Machine-learning estimates, not calculations

silicon, Sb_Si-Zn_Si pair by ML-HSE06 => binding energy for Sb_Si(+1) + Zn_Si(-1) → Sb_Si–Zn_Si(0) 0.87 eV
zinc-blende GaAs, nearest-neighbour pair of one Ti atom in place of a host Ga atom and As occupying one Ga site by ML-estimated HSE06 => equilibrium binding energy at the valence band's top -0.54 eV
wurtzite AlN, interstitial Li atom and Cl substituting for N on neighbouring sites by surrogate HSE06 => binding energy (attraction positive) for Cl_N(0) + Li_i(-1) → Cl_N–Li_i(-1) 0.94 eV
fluorite CeO2, O vacancy beside Si on the Ce site by estimated HSE06 => neutral binding energy 0.44 eV
monoclinic HfO2, nearest-neighbor pair of a F_i interstitial and a C interstitial by ML-HSE06 => binding energy of the neutral pair 2.82 eV
4H-SiC (P63mc), Te_C-Zn_C pair by surrogate HSE06 => binding energy (positive if they attract) (between neutral defects) 3.68 eV
bixbyite Y2O3, Mg_Y substitution next to a vacant O site by ML-HSE06 => binding energy for Mg_Y(-1) + v_O(+2) → Mg_Y–v_O(+1) 1.3 eV
bulk 2H-MoS2, 1NN complex of N substituting for S with Al occupying one Mo site by ML-HSE06 => energy released by the reaction Al_Mo(-1) + N_S(-1) → Al_Mo–N_S(-2) -0.07 eV